Properties predicted by machine learning

Compound, Space group, Theory, Stiffness matrix element C44 [GPa]
Hf9H6MnN8O2, C2, ML-r2SCAN+rVV10, 100.4
CaYGaGeO6, Pm, ML-r2SCAN, 111.8
C6Na6Cl2AgNO3S, P21/c, ML-r2SCAN+rVV10, 14.9
Hg9Se2S4F6, C2, ML-r2SCAN+rVV10, 10.2